Calculated results with some random noise added

We ran approximate HSE06 on P substituting for Si beside B in place of one Si atom in 3C-SiC and found that its binding energy when E_F lies at the valence band's top is 0.22 eV.
When Ga on Si's site next to interstitial Na in α-quartz SiO2 is calculated with approximate HSE06, the Fermi-level-dependent binding energy at mid-gap is 1.47 eV.